# Surrogate-model predictions for materials that may not exist

Calculations on Ca2IrSi6 in I4/mmm with ML-DFT (r2SCAN) yield a least unscreened plasma energy over polarisations of 3.20 eV.